Compound	Symmetry	System	Theory	Result
TaO(SbO4)	P4/n	-	ML-r2SCAN meta-GGA	electron Frohlich coupling 1.90
monoclinic Ti4K8Te3Se9	C2/m	-	ML-r2SCAN meta-GGA	distance to the next valence band 0.087 eV
monoclinic Ni2As2Se7	C2/m	-	ML-r2SCAN+U	Debye temperature 192 K
BaBi15Fe12O48	P1	-	ML-r2SCAN meta-GGA	magnetic moment 0.063 μB/atom
monoclinic GaAgBa2Se6	P2/c	-	ML-r2SCAN shifted to the HSE06 gap	direct absorption at 589 nm 9.2 per μm
monoclinic Pt3PdZr4	Pm	-	ML-r2SCAN meta-GGA	Poisson ratio 0.367
tetragonal AlZn4Ni5	P4/mmm	-	ML-r2SCAN meta-GGA	width of hyperbolic range 0.000 eV
InTi4Os5	P2/m	-	ML-r2SCAN meta-GGA	volume 15.0 Å³/atom
monoclinic Rb2GeTeO2	C2/m	-	ML-r2SCAN+rVV10 shifted to the HSE06 gap	birefringence at long wavelengths 0.248
orthorhombic Zn2MgSc3	Immm	-	ML-r2SCAN meta-GGA	interband ε2 (2 eV) 17.6
KCrP2Se4S3	C2	at 300 K	ML-r2SCAN+rVV10	lattice thermal diffusivity 0.371 mm²/s
monoclinic Mn3K2S4	P2/c	-	ML-r2SCAN+rVV10 shifted to the HSE06 gap	onset of direct absorption at 10 per μm 3.72 eV
tetragonal Mn2AgAsS4	I-42m	-	ML-r2SCAN meta-GGA	electron mass (in the ab plane) 0.99 m_e
orthorhombic ZnIr2Ho2	Immm	-	ML-r2SCAN meta-GGA	reflectance (650 nm) 49.3 %
orthorhombic Cu3Th	Pmmn	-	ML-r2SCAN meta-GGA	Debye temperature 220 K
Ca6ZrAl4Ga12AgAu10	P4mm	-	ML-r2SCAN meta-GGA	states at the Fermi level 0.377 per eV per atom
tetragonal CrGaAs2O8	I-4	-	ML-HSE06 hybrid DFT	magnetisation 0.182 T
tetragonal InMg3Ag4Ba2	P-4m2	-	ML-r2SCAN meta-GGA	interband ε2 (5 eV) 3.21
tetragonal In16Zn3Nb4La3	P4122	-	ML-r2SCAN meta-GGA	width of hyperbolic range 0.000 eV
CsAuPS3	C2/m	-	ML-r2SCAN+rVV10 shifted to the HSE06 gap	onset of direct absorption at 10 per μm 3.61 eV
(-112)-oriented triclinic Ti7MnO16 surface	P-1	-	ML-r2SCAN meta-GGA	filled surface states above valence top 0.267 eV
monoclinic niobium trisulphide (NbS3)	P21/m	T/K = 300	ML-r2SCAN+rVV10	median speed (heat carriers) 2.93 km/s
Cu2TlSnSe4	Pmn21	-	ML-r2SCAN meta-GGA	hydrostatic bulk modulus 47 GPa
monoclinic Cu4Ti2MnAs4	Pm	-	ML-r2SCAN meta-GGA	elastic constant (C11) 170 GPa